Surrogate-model predictions

Calculations on a nearest-neighbor pair of Bi in place of one Ge atom and substitutional Au on the Ge sublattice in Ge-I with ML-predicted HSE06 (remark: shallow levels aren't counted) yield a -1/-2 level, VBM-referenced of 0.71 eV.
Calculations on an extra Na atom between lattice sites and substitutional Bi on the Si site on neighbouring sites in silicon with estimated HSE06 (remark: shallow levels aren't counted) yield a thermodynamic +2/+1 level above the valence band of 0.78 eV.
Calculations on substitutional Ta on the Zn site directly beside a single N interstitial in crystalline InGaZnO4, with Ga and Zn ordered in rows with surrogate HSE06 yield a charge-conserving binding energy for Ta_Zn(+3) + N_i(0) → Ta_Zn–N_i(+3) of 0.28 eV.
Calculations on the F_As-Cu_i complex in zinc-blende GaAs with ML-predicted HSE06 yield a binding energy evaluated at the valence band's top of -0.25 eV.
With ML-estimated HSE06, we obtain for Sr on the Si sublattice paired with a single F interstitial at nearest-neighbour distance in alpha-quartz SiO2 a complex binding energy with E_F at the conduction band's bottom of -0.62 eV.
With ML-estimated HSE06, we obtain for K substituting for Zn paired with a Na atom occupying a Zn site in zinc-blende ZnSe a charge-conserving binding energy for K_Zn(+1) + Na_Zn(-1) + h⁺ → K_Zn–Na_Zn(+1) of 0.58 eV.
With surrogate HSE06, we obtain for Mn on Si's site next to Zn on C's site in 4H-SiC a binding energy (positive if they attract) (between neutral defects) of 1.91 eV.
With ML-estimated HSE06, we obtain for the nearest-neighbour pair of a single Li interstitial and the P_Si substitutional defect in SiGe, ordered as zinc blende (the real alloy is random) (remark: shallow levels aren't counted) a transition level below conduction band (+2/0) of 0.28 eV.